| Formula | Symmetry | Case | Functional | Result |
|---|---|---|---|---|
| Ga$_{2}$Co$_{5}$Nb(100) slab | I4/mmm, No. 139 | - | ML-r2SCAN | E$_{surf}$ 2.08 J m-2 |
| Sc$_{3}$Se$_{2}$S$_{2}$ | Cmmm, No. 65 | - | ML-r2SCAN | formation enthalpy -2.07 eV atom⁻¹ |
| GaH$_{2}$PO$_{3}$ | Pna2$_{1}$, No. 33 | - | ML-r2SCAN | high-frequency relative permittivity 2.55 |
| Ca5PdHf4O14 | P4/m | (210) surface | ML-r2SCAN+rVV10 | ionization potential (IP) 4.59 eV |